Estimates, from a fitted model

ML-estimated static dielectric constant
Li3Ta0.8Nb0.2B0.076O4.115: 16.1
Eu$_{0.08}$Ba$_{1.92}$HoNbCe$_{0.018}$O$_{6.036}$: 40.4
NaY$_{0.6}$Sm$_{0.4}$Nb$_{2}$O$_{7}$: 34.7
Li5BiO4: 15.9
KBe$_{2}$P$_{3}$O$_{10}$: 5.2
LiLuO$_{2}$: 12.8
Pr$_{2}$Si$_{4.15}$Al$_{0.5}$O$_{1.85}$N$_{3.5}$: 14.3
Al$_{0.5}$In$_{0.5}$N: 10.2
Cs2Zr3Na14O14: 10.8
Pnma GdHfTaO6: 27.4
Fd-3m Ge0.85Si0.15: 14.8
Ti$_{0.84}$Ge$_{0.16}$O$_{2}$: 45.4
SrTa2Eu2O9: 25.3
Yb2Ba6Ge4O17: 15.8
Ca$_{4}$GdTe$_{10}$Co$_{3}$: 18.6
Ba$_{2}$Ta$_{2}$Ge$_{2}$Te$_{2}$O$_{17}$: 19.3